{"formula": "Os2VSi", "sg": "Fm-3m", "xc": "ML-r²SCAN", "phonon-limited resistivity at 300 K [μΩ cm]": 42.5}
{"formula": "rhombohedral SrSn2As2 (0001)/trigonal TiS2 (0001)", "xc": "ML-r2SCAN+rVV10", "remark": "this method failed a lab check", "work of separation [J/m²]": 0.54}
{"formula": "Ni (001) bonded to Ti-terminated Ti2AlN (0001)", "xc": "ML-r2SCAN+rVV10", "remark": "this method failed a lab check", "work of separation [J/m²]": 5.79}
{"formula": "TiMo6Mn", "sg": "R-3m", "xc": "ML-r²SCAN", "plasma frequency [eV]": 4.13}
{"formula": "Ba2Mg3O5", "sg": "#47", "xc": "ML-r²SCAN", "bulk modulus [GPa]": 102}
{"formula": "Pa6Zn3Ge4", "sg": "Pmma", "case": "(013) surface", "xc": "ML-GGA-PBEsol", "work function [eV]": 3.74}
{"formula": "AgAs3IrPd5S4", "sg": "#51", "xc": "ML-HSE", "predicted band gap [eV]": 0.00}
{"formula": "BaSn3O4", "sg": "#190", "xc": "ML-HSE", "formation energy [eV per atom]": -1.66}
{"formula": "β-TeO3 (0001) grown on cubic Si (100)", "xc": "ML-r2SCAN+rVV10 with HSE06 band edges", "valence offset (film less substrate) [eV]": -2.75}
{"formula": "amorphous SiO2/HfO2 gate stack with 75% Li–25% Sr oxide dipole layer", "xc": "ML-r²SCAN", "remark": "a learned potential made the glass; this method failed a lab check; the HfO2 is largely crystalline", "threshold shift [V]": -0.965}
{"formula": "Sn6Ge2BiTe3", "sg": "#12", "xc": "ML-r²SCAN", "bulk modulus [GPa]": 50.2}
{"formula": "Ca3FeMoO7", "sg": "#70", "xc": "ML-r2SCAN+U and HSE06", "static dielectric constant": 29.5}
{"formula": "Rb3Sb", "sg": "#225", "xc": "ML-r2SCAN+rVV10", "remark": "without LO-TO splitting", "highest zone-center phonon [cm⁻¹]": 105}
{"formula": "NaBe6Cd2Br3Cl14", "sg": "#8", "xc": "ML-r2SCAN+rVV10", "hole mass [m_e]": 8.5}
{"formula": "SbAl/Al2O3", "xc": "ML-r²SCAN", "remark": "a learned potential made the glass; this method failed a lab check", "effective work function [eV]": 3.76}
{"formula": "SnS", "sg": "#62", "case": "Ga_Sn center", "xc": "an ML model of the study of a defect (r2SCAN+rVV10, against HSE06's band edges)", "remark": "further charges may be stable", "defect's formation energy in mid-gap, under the growth that favours it [eV]": 0.84}
{"formula": "interface between HfGa3 and CdTe (110)", "xc": "ML-r2SCAN with HSE06 band edges", "remark": "this method failed a lab check", "electron barrier [eV]": 0.18}
{"formula": "P63/mmc Ti2GaN(0001) on Fd-3m Ge(100)", "xc": "ML-r2SCAN+rVV10", "remark": "this method failed a lab check", "work of separation [J/m²]": 3.48}
{"formula": "SrAl2Br4Cl4", "sg": "#13", "xc": "ML-r2SCAN+rVV10", "predicted band gap [eV]": 5.37}
{"formula": "cubic SrPd2 (100)/fcc Au (111), fit 4", "xc": "ML-r2SCAN+rVV10", "remark": "this method failed a lab check", "work of separation [J/m²]": 2.40}
{"formula": "In2MoO4(TeO3)2", "sg": "#14", "case": "Ga_O center, optimal growth conditions for forming the defect", "xc": "ML-r2SCAN+rVV10 with HSE06 band edges", "remark": "further charges may be stable", "formation energy with Fermi level in mid gap [eV]": 3.31}
{"formula": "CeZnRh", "sg": "P-62m", "xc": "ML-r²SCAN", "formation energy [eV per atom]": -0.67}
{"formula": "Sc12Mn2Al11Sn7", "sg": "Cmmm", "xc": "ML-r²SCAN", "shear modulus [GPa]": 57}
{"formula": "Cmcm ScSi(111) on P21/m V2O5(001)", "xc": "ML-r2SCAN+rVV10 with HSE06 band edges", "remark": "this method failed a lab check", "electron barrier [eV]": 0.27}
{"formula": "crystalline Hf/HfSiO4", "xc": "ML-r²SCAN", "remark": "a learned potential made the glass", "unrelaxed work of separation [J/m²]": 3.13}
{"formula": "rhombohedral B (10-11) contacted by tetragonal Zr5Te4 (100)", "xc": "ML-r2SCAN+rVV10 with HSE06 band edges", "remark": "this method failed a lab check", "electron barrier [eV]": 1.38}
{"formula": "K9Tb3Sc4P6O30(01-12) slab", "sg": "#166", "xc": "ML-r²SCAN", "remark": "4f levels left out", "ionization energy [eV]": 4.73}
{"formula": "Zr14Hg3Pb7", "sg": "#160", "xc": "ML-rev-vdW-DF2", "formation energy [eV per atom]": -0.30}
{"formula": "CuCdF4", "sg": "#140", "case": "300 K", "xc": "ML-r2SCAN+U+rVV10", "isotopically pure lattice thermal conductivity [W/(m K)]": 4.0}
{"formula": "MgBeO2", "sg": "#122", "xc": "ML-HSE06, on the structure from r2SCAN", "electronic permittivity in HSE06": 2.83}
{"formula": "α-FeSi2 on Ga2AsP(110)", "xc": "ML-r²SCAN", "interface energy [J/m²]": 1.74}
{"formula": "tetragonal MoSi2 (001)/tetragonal MoSi2 (101)", "xc": "ML-r2SCAN+rVV10", "remark": "this method failed a lab check", "work of separation [J/m²]": 3.21}